Surrogate-model predictions

{"compound": "ZrH2 (112) (I4/mmm)/SiO2 (10-11) (P3221) stack", "method": "ML-estimated r²SCAN+rVV10", "remark": "this method failed a lab check: work of separation", "work per unit area to separate the interface into two free surfaces [J/m2]": 2.6}